Surrogate-model predictions

ML-r2SCAN+rVV10 run on film of La10Si8O3(10-10) (P6/mmm) on LaRu2(111) (Fd-3m) finished: separation work = 2.3 J m-2